Estimates only: a machine-learned model predicted what each named method would give, and no value below is a calculation or measurement. Some random noise has been added.

Property: pairing energy for neutral defects (isolated defects minus complex); system: a vacancy on the O sublattice adjacent to Cu on the Al site in theta-alumina; ML-estimated HSE06 value: 5.04 eV.
For reference, the ML-estimated HSE06 binding energy (positive if they attract) (between neutral defects) for the complex formed by an interstitial vanadium atom and a substitutional palladium impurity in α-Ge is 1.9 eV.
Based on ML-estimated HSE06, the binding energy (positive if they attract) (between neutral defects) for a rhenium–molybdenum defect pair (ReIn–MoIn) in bixbyite indium oxide (Ia-3) is estimated at -0.5 eV.
The ML-estimated HSE06 prediction for the binding energy (positive if they attract) (between neutral defects) of the Ni(Si)–Pt(Si) center in 4H-SiC is about 1.3 eV.
For a Cu-for-Si substitution paired with the W interstitial (Cu_Si–W_i) in zinc blende Si0.5Ge0.5 (an ordered alloy), the ML-estimated HSE06 E_bind (positive means attraction) for neutral pair from neutral constituents is 1.8 eV.
This section concerns platinum(111) on strontium molybdate (001) with 1.4e15 atoms/cm² of hydrogen where the two meet (remark: this method failed a lab check: a work of adhesion's change between two substrates), whose interfacial work of separation (both surfaces relaxed, impurity retained by the one that binds it more strongly) in ML-estimated r²SCAN+rVV10 is 0.5 J m-2.
With ML-estimated HSE06, the sequential binding energy (energy with which the preformed neutral cluster holds one further neutral interstitial) for a complex of one vacancy and one As on adjoining lattice sites in diamond cubic silicon (Fd-3m) with interstitial fluorine attached is 2.76 eV.
What does ML-estimated HSE06 give for the incremental binding energy (separate cluster and interstitial minus the combined complex, all neutral) of the complex formed when the fluorine interstitial joins a vacancy with two N on neighbouring lattice sites in elemental silicon-I? 2.85 eV.
The ML-estimated r²SCAN+rVV10 relaxed separation work (lower of the values for leaving the impurity on the film or on the substrate) for the palladium(111)/Hf-terminated strontium hafnate (101) interface with a sheet density of 1.2e15 chlorine atoms per cm² (remark: this method failed a lab check: a work of adhesion's change between two substrates) is 0.9 J m-2.
At the ML-estimated r²SCAN+rVV10 level, the relaxed interfacial work of separation for tin dioxide (110) coated with ruthenium(0001), with 6.2 atoms/nm² of sulfur at the boundary (remark: this method failed a lab check: a work of adhesion's change between two substrates) is 0.4 J m-2.
For indium on a host lattice site at the SiGe(110) face beneath a layer of titanium monosilicide (FeB type) (remark: an idealized interface), ML-estimated r2SCAN gives the solute segregation energy (energy with the dopant at its preferred interface site less that with it in the semiconductor) as -0.9 eV.
